Predictions of a model fitted to DFT for possibly hypothetical materials (not simulated directly).

ML-DFT-LDA run on NaCaLi2Ge (space group C2), neutral Ca vacancy, Ca-rich finished: ΔEf = 1.5 eV
ML-r2SCAN+rVV10 with HSE06 band edges run on I4/mmm WSi2(101) on P63mc CdS(10-10) (remark: this method failed a lab check) finished: electron injection barrier = 0.2 eV
ML-DD-RSH-CAM run on rhombohedral Cu4SnP10 (space group R3m), Si_P center (remark: further charges may be stable) finished: (+/0) charge transition level above the VBM = 0.1 eV
ML-r²SCAN run on orthorhombic KOSiN (space group Ima2) finished: electron band mass = 0.5 m₀
ML-r2SCAN+rVV10 run on Pbcn Mo2C(111) on I4/mmm ZrH2(101) (remark: this method failed a lab check) finished: ideal work of separation = 3.2 J m-2
ML-r2SCAN+rVV10 with HSE06 band edges run on rhombohedral Bi2Te3 (bismuth(III) telluride) (space group R-3m), Pb_Bi center (remark: further charges may be stable) finished: (0/-) charge transition level above the VBM = 0.0 eV
ML-r2SCAN+rVV10 run on Ca7Bi6Pd4Ru2Pt3 (space group P-4m2) finished: ωp = 3.1 eV
ML-r2SCAN with HSE06's shift run on Ga0.37Te0.31Se0.22Ge0.1 glass (remark: a learned potential made the glass; this method failed a lab check) finished: estimated Tauc gap = 1.1 eV
ML-r²SCAN run on triclinic Rb5CaIrSe2O11 (space group P-1) finished: B0 = 41 GPa
ML-r2SCAN+rVV10 run on trigonal In4C6Te5 (0001) (space group P-3m1) finished: workfunction = 4.4 eV
ML-r2SCAN with HSE06 band edges run on rhombohedral Ca3(PO4)2 (TCP) (space group R-3m), Cl_O center, defect formation energy minimized over growth conditions (remark: further charges may be stable) finished: formation energy for EF in the middle of the band gap = 3.0 eV
ML-HSE run on trigonal CuH10C7N2Cl2 (space group P3m1) finished: estimated VBM–CBM gap = 3.0 eV
ML-HSE run on triclinic Ag2W2O7 (silver pyrotungstate) (space group P-1), F_O center (remark: further charges may be stable) finished: (0/-) charge transition level above the VBM = 2.8 eV
ML-HSE06 + spin-orbit coupling run on CdTe/Cd0.8125Mg0.1875Se0.25Te0.75 grown on CdTe(001) (remark: this method failed a lab check) finished: hole barrier from CdTe into Cd0.8125Mg0.1875Se0.25Te0.75 = 0.2 eV
ML-r²SCAN run on orthorhombic SrBiF5 (1 1 1) (space group Pbcm) finished: surface energy σ = 0.5 J m-2
ML-r2SCAN+rVV10 run on triclinic Cs4B9Se9 (space group P-1) finished: effective mass (holes) = 4 m₀
ML-r2SCAN with HSE06's shift run on Ta0.58Ti0.28Si0.14Ox glass (remark: a learned potential made the glass; this method failed a lab check) finished: estimated Tauc gap = 4.4 eV
ML-r²SCAN run on trigonal KRbZn2H3Cl3 (space group P3) finished: shear modulus G = 8 GPa
ML-r2SCAN+rVV10 run on Al0.77Ga0.12W0.11Ox glass (remark: a learned potential made the glass) finished: elastic modulus = 131 GPa
ML-r2SCAN+rVV10 run on P4_2/mnm MgF2(100)/P4_2/mnm ZnF2(100) (remark: this method failed a lab check) finished: ideal work of separation = 1.7 J m-2
ML-r²SCAN run on tetragonal SrMgBi2 (1 0 2) (space group I4/mmm) finished: surface energy σ = 0.5 J m-2
ML-r²SCAN run on amorphous Y44Si35Sc21 oxynitride with 21% N (remark: a learned potential made the glass) finished: formation energy per atom = -3.0 eV/atom
ML-r2SCAN+D3 run on Ge0.44Sb0.24Te0.19Ga0.13 glass (remark: a learned potential made the glass) finished: formation energy per atom = 0.0 eV/atom
ML-r2SCAN with HSE06 band edges run on NiAl/AlGaN2(10-10) contact (remark: this method failed a lab check) finished: electron injection barrier = 1.9 eV